Estimates for ideal, clean interfaces

With surrogate r²SCAN+rVV10, we obtain for cubic CdS(110) covered by cubic NdB6(111) (remark: this method failed a lab check: work of separation) a work per unit area to separate the interface into two free surfaces of 0.66 J m⁻².
With surrogate r²SCAN+rVV10, we obtain for F-43m LiAlSi(110) on P-3m1 BaMg2Sb2(0001) a work per unit area to separate the interface into two free surfaces of 0.91 J m⁻².
With surrogate r²SCAN+rVV10, we obtain for fcc Cu(100) covered by orthorhombic Mo2C(010) a work per unit area to separate the interface into two free surfaces of 3.59 J m⁻².
With surrogate r²SCAN+rVV10, we obtain for orthorhombic Cu3Ge(100) covered by cubic TbHg(111) a work per unit area to separate the interface into two free surfaces of 2.21 J m⁻².
Calculations on tetragonal MnGa(001) covered by tetragonal TiAl3(101) with surrogate r²SCAN+rVV10 yield a work per unit area to separate the interface into two free surfaces of 3.5 J m⁻².
With surrogate r²SCAN+rVV10, we obtain for tetragonal Mo5Si3(110) covered by cubic Ni3Ge(110) a work per unit area to separate the interface into two free surfaces of 5.3 J m⁻².
Calculations on trigonal Co2AlSi2(01-11) covered by C15 NdPt2(100) with surrogate r²SCAN+rVV10 yield a work per unit area to separate the interface into two free surfaces of 3.23 J m⁻².
With surrogate r²SCAN+rVV10, we obtain for α-B6O(01-12) covered by rhombohedral Ga2O3(01-12) a work per unit area to separate the interface into two free surfaces of 3.05 J m⁻².
Calculations on fcc Au(110) covered by orthorhombic Ru5Si3(010) with surrogate r²SCAN+rVV10 yield a work per unit area to separate the interface into two free surfaces of 3.1 J m⁻².
With surrogate r²SCAN+rVV10, we obtain for hexagonal K3Sb(0001) covered by fcc Co(100) (remark: this method failed a lab check: work of separation) a work per unit area to separate the interface into two free surfaces of 0.53 J m⁻².
Calculations on β-NaN3(01-12) covered by hexagonal ZnO(11-20) with surrogate r²SCAN+rVV10 yield a work per unit area to separate the interface into two free surfaces of 0.59 J m⁻².
With surrogate r²SCAN+rVV10, we obtain for fcc Cu(110) covered by rhombohedral PdCoO2(01-12) a work per unit area to separate the interface into two free surfaces of 2.1 J m⁻².
With surrogate r²SCAN+rVV10, we obtain for orthorhombic V3B4(112) covered by cubic TiC(100) a work per unit area to separate the interface into two free surfaces of 2.96 J m⁻².
Calculations on β-YSF(10-10) covered by TiSi2(021) [Cmcm] with surrogate r²SCAN+rVV10 (remark: this method failed a lab check: work of separation) yield a work per unit area to separate the interface into two free surfaces of 0.62 J m⁻².
With surrogate r²SCAN+rVV10, we obtain for cubic LaZn(111) covered by C15 HfMo2(111) a work per unit area to separate the interface into two free surfaces of 3.82 J m⁻².
With surrogate r²SCAN+rVV10, we obtain for tetragonal TmOI(001) covered by orthorhombic BaI2(100) a work per unit area to separate the interface into two free surfaces of 0.19 J m⁻².
Calculations on R-3c InF3(10-14) on R-3c CaCO3(10-14) with surrogate r²SCAN+rVV10 yield a work per unit area to separate the interface into two free surfaces of 1.68 J m⁻².
With surrogate r²SCAN+rVV10, we obtain for Cmce CoGe2(110) on Pnma BaCO3(001) (remark: this method failed a lab check: work of separation) a work per unit area to separate the interface into two free surfaces of 0.91 J m⁻².
Calculations on cubic BAs(100) covered by tetragonal Zr2Si(001) with surrogate r²SCAN+rVV10 (remark: this method failed a lab check: work of separation) yield a work per unit area to separate the interface into two free surfaces of 3.53 J m⁻².
Calculations on orthorhombic LaScO3(001) covered by fcc Al(110) with surrogate r²SCAN+rVV10 (remark: this method failed a lab check: work of separation) yield a work per unit area to separate the interface into two free surfaces of 1.76 J m⁻².
With surrogate r²SCAN+rVV10, we obtain for rhombohedral B(01-12) covered by cubic Mo3Ge(100) (remark: this method failed a lab check: work of separation) a work per unit area to separate the interface into two free surfaces of 4.82 J m⁻².
With surrogate r²SCAN+rVV10, we obtain for fcc Cu(100) covered by cementite-type Cr3C(001) a work per unit area to separate the interface into two free surfaces of 4.22 J m⁻².
With surrogate r²SCAN+rVV10, we obtain for Cmce Ba5Sb4(100) on Fm-3m RbCl(100) a work per unit area to separate the interface into two free surfaces of 0.3 J m⁻².
With surrogate r²SCAN+rVV10, we obtain for Sr(111) on Ti-ended Ti2AlC(0001) (211 MAX structure) (remark: this method has passed no lab check, and failed one on pairs that react) a reversible work per unit area to separate the interface into two free surfaces of 1.91 J m⁻².